ML-r²SCAN+rVV10 predicts that the rhombohedral Sb(0001)/cubic NbC(100) interface (remark: this method failed a lab check) has a work of separation W_sep of 0.69 J/m².
ML-r²SCAN+rVV10 predicts that the cubic RbCl(100)/tetragonal InGaP2(100) [zincblende (110)] interface (remark: this method failed a lab check) has a work of separation W_sep of 0.25 J/m².
ML-r²SCAN+rVV10 gives Pnma CaZrO3(001) on F-43m BeSe(110) (remark: this method failed a lab check) a work of separation W_sep of 1.70 J/m².
ML-r²SCAN+rVV10 predicts that Pm-3m HoMg(110) on R-3m SrNiF6(11-20) (remark: this method failed a lab check) has a work of separation W_sep of 5.98 J/m².
ML-r²SCAN+rVV10 predicts that P4/mmm NbRu(101) on Pm-3m KMgF3(100) (remark: this method failed a lab check) has a work of separation W_sep of 0.90 J/m².
ML-r²SCAN+rVV10 predicts that the fcc Ag(100)/trigonal SrMg2Bi2(0001) interface (remark: this method failed a lab check) has a work of separation W_sep of 1.23 J/m².
ML-r²SCAN+rVV10 gives P-6m2 MoP(10-10) on Pm-3m TmIn3(111) (remark: this method failed a lab check) a work of separation W_sep of 2.05 J/m².
ML-r²SCAN+rVV10 predicts that the 1T'-MoTe2(001)/cubic GaP(100) interface (remark: this method failed a lab check) has a work of separation W_sep of 0.40 J/m².